Machine-learning estimates, not calculations

We ran ML-predicted hybrid DFT (HSE06) on F on O's site next to Li on Hf's site in HfO2 [Pca21] (remark: shallow levels aren't counted) and found that its transition level above valence band (+1/0) is 0.96 eV.

We ran surrogate hybrid DFT (HSE06) on a fluorine interstitial defect complexed with substitutional silicon (Fᵢ–Si_{C}) in C [Fd3̄m, no. 227] (remark: shallow levels aren't counted) and found that its transition level above valence band (0/-1) is 0.77 eV.

When a copper interstitial defect complexed with oxygen at the carbon position (Cuᵢ–O_{C}) in 4H-SiC is calculated with ML-estimated hybrid DFT (HSE06) (remark: shallow levels aren't counted), the transition level above valence band (+3/+1) is 0.9 eV.

When the nitrogen vacancy complexed with selenium at the nitrogen position (V_{N}–Se_{N}) in zinc-blende BN is calculated with estimated hybrid DFT (HSE06) (remark: shallow levels aren't counted), the transition level above valence band (0/-1) is 5.66 eV.

We ran ML-predicted hybrid DFT (HSE06) on a nitrogen interstitial defect complexed with nitrogen at the oxygen position (Nᵢ–N_{O}) in low quartz (SiO₂) (remark: shallow levels aren't counted) and found that its transition level above valence band (+2/+1) is 0.7 eV.

When sulfur at the oxygen position complexed with hafnium at the aluminum position (S_{O}–Hf_{Al}) in sapphire (Al₂O₃) is calculated with estimated hybrid DFT (HSE06) (remark: shallow levels aren't counted), the transition level above valence band (+3/+2) is 1.28 eV.

When Ag on Al's site next to Mn on Al's site in wurtzite AlN [P63mc] is calculated with ML-estimated hybrid DFT (HSE06) (remark: shallow levels aren't counted), the transition level above valence band (+1/0) is 1 eV.

When interstitial Cu next to interstitial Mn in diamond cubic Si [Fd-3m] is calculated with ML-hybrid DFT (HSE06) (remark: shallow levels aren't counted), the transition level above valence band (+1/0) is 0.7 eV.

We ran surrogate hybrid DFT (HSE06) on lutetium at the indium position complexed with potassium at the indium position (Lu_{In}–K_{In}) in InGaZnO₄ [P2/m, no. 10] (compositionally ordered alloy) (remark: shallow levels aren't counted) and found that its transition level above valence band (-1/-2) is 1.07 eV.